## interface between Y$_{3}$Si$_{5}$ and In$_{2}$AsP(001)
ML-r2SCAN meta-GGA results
interfacial energy γ: -0.07 J m⁻²

## interface between MoNi$_{3}$ and 3C-SiC(110)
ML-r2SCAN meta-GGA results
interfacial energy γ: 1.77 J m⁻²

## interface between gadolinium hexaboride and gallium arsenide (100)
ML-r2SCAN meta-GGA results
interfacial energy γ: 0.66 J m⁻²

## interface between ditantalum boride and Cd$_{2}$SeTe(001)
ML-r2SCAN meta-GGA results
interfacial energy γ: 1.18 J m⁻²